# Properties predicted by machine learning for real and hypothetical materials (not simulated directly)

- KLi3BaB6O12 [R-3]: ML-r²SCAN hole mass 6.7 m_e